Machine-learning estimates, not calculations

compound, functional, remark, work of separation W_sep [J m-2]
YSi2(103) [I41/amd] deposited on FePt(100) [P4/mmm], ML-estimated r2SCAN+rVV10, -, 3.46
SrY2O4(100) [Pnma] deposited on KYS2(0001) [R-3m], ML-estimated r2SCAN+rVV10, -, 0.92
Ni(111) [Fm-3m] deposited on Bi2O3(010) [P21/c], ML-estimated r2SCAN+rVV10, this method failed a lab check: work of separation, 1.03
CrB(111) [Cmcm] deposited on Sr2Ge(100) [Pnma], ML-estimated r2SCAN+rVV10, this method failed a lab check: work of separation, 1.52
BaCeO3(001) [Pnma] deposited on SiC(110) [F-43m], ML-estimated r2SCAN+rVV10, -, 2.32
Fd-3m ZnAl2O4(110) on Pnma NdScO3(100), ML-estimated r2SCAN+rVV10, -, 3
interface between La(001) and calcite-structured MgCO3(10−14), ML-estimated r2SCAN+rVV10, this method failed a lab check: a work of adhesion's change between two substrates, 0.61
Sn(100) on C(001) (diamond structure), ML-estimated r2SCAN+rVV10, this method failed its lab check, 1.9
TiPtSn(110) [F-43m] deposited on Cs2P3(111) [Fmmm], ML-estimated r2SCAN+rVV10, -, 1.04
YSi(010) [Cmcm] deposited on Li(100) [Im-3m], ML-estimated r2SCAN+rVV10, -, 1.19
interface between W(110) and TiAl-ended antiperovskite-structured Ti3AlC(001), ML-estimated r2SCAN+rVV10, "this method has passed no lab check, and failed one on pairs that react", 4.16
In(101) [I4/mmm] deposited on Ir3Si4(100) [Pnma], ML-estimated r2SCAN+rVV10, -, 1.99
NiAs(10-10) [P63/mmc] deposited on RuAl2(001) [Fddd], ML-estimated r2SCAN+rVV10, this method failed a lab check: work of separation, 2.05
CaF2(110) [Fm-3m] deposited on Cu2GeS3(010) [Cc], ML-estimated r2SCAN+rVV10, -, 0.77
Na(110) [Im-3m] deposited on PdAs2(100) [Pa-3], ML-estimated r2SCAN+rVV10, -, 1.49
TmIn3(110) [Pm-3m] deposited on K2Se3(110) [Cmc21], ML-estimated r2SCAN+rVV10, this method failed a lab check: work of separation, 1.31
TiB2(10-11) [P6/mmm] deposited on InGaN2(010) [Pmc21] [wurtzite (10-10)], ML-estimated r2SCAN+rVV10, this method failed a lab check: work of separation, 2.6
K2PdCl4(111) [P4/mmm] deposited on CaMg2Sb2(0001) [P-3m1], ML-estimated r2SCAN+rVV10, -, 0.49
RuAl(100) [Pm-3m] deposited on SrMg2Bi2(0001) [P-3m1], ML-estimated r2SCAN+rVV10, this method failed a lab check: work of separation, 2.91
CaAg(001) [Cmcm] deposited on NaBr(100) [Fm-3m], ML-estimated r2SCAN+rVV10, this method failed a lab check: work of separation, 0.38
P63/mmc Er(10-10) on I4/m Nb21S8(110), ML-estimated r2SCAN+rVV10, -, 3.13
P4/nmm BaHI(001) on P42/mnm FeF2(110), ML-estimated r2SCAN+rVV10, -, 0.69
Pm-3m PrHg(110) on P63/mmc Ti2InN(0001), ML-estimated r2SCAN+rVV10, -, 2.71
Ru(10-11) [P63/mmc] deposited on Pd2Si(11-21) [P-62m], ML-estimated r2SCAN+rVV10, -, 4.25
MnIr(110) [P4/mmm] deposited on ZrO2(110) [Fm-3m], ML-estimated r2SCAN+rVV10, this method failed a lab check: work of separation, 2.02
AuSn4(010) [Ccce] deposited on PrH2(111) [Fm-3m], ML-estimated r2SCAN+rVV10, -, 1.31
Au(001) on C-ended Ti3AlC(111) (antiperovskite structure), ML-estimated r2SCAN+rVV10, "this method has passed no lab check, and failed one on pairs that react", 3.01
Co2Si(100) [Pnma] deposited on MgTe2O5(010) [Pbcn], ML-estimated r2SCAN+rVV10, this method failed a lab check: work of separation, 1.45
interface between Fe(110) and scheelite-structured CaMoO4(001), ML-estimated r2SCAN+rVV10, this method failed a lab check: a work of adhesion's change between two substrates, 1.48
LaPt2(111) [Fd-3m] deposited on ScPt(111) [Pm-3m], ML-estimated r2SCAN+rVV10, -, 2.63
InSe(0001) [P63/mmc] deposited on ScAlN2(010) [Pmc21] [wurtzite (10-10)], ML-estimated r2SCAN+rVV10, -, 0.67
TbZn(110) [Pm-3m] deposited on ThCu2P2(0001) [P-3m1], ML-estimated r2SCAN+rVV10, this method failed a lab check: work of separation, 2.04